Estimated by a model fitted to DFT

Task: estimate the ML-hybrid DFT (HSE06) result for Ga on Zr's site next to interstitial Na in monoclinic ZrO2 (P21/c).
Answer: binding energy E_b (positive means attraction) for Fermi level at the host's own trapped hole's level 0.39 eV

Task: estimate the surrogate hybrid DFT (HSE06) result for a W–Co defect pair (W_Hf–Co_i) in baddeleyite-type hafnia (remark: shallow levels aren't counted).
Answer: E(2-/3-) - E_VBM 5.25 eV

Task: estimate the ML-predicted hybrid DFT (HSE06) result for a Pt–K defect pair (Pt_Si–K_i) in 4H-silicon carbide (P6_3mc) (remark: shallow levels aren't counted).
Answer: E(-/2-) - E_VBM 2.59 eV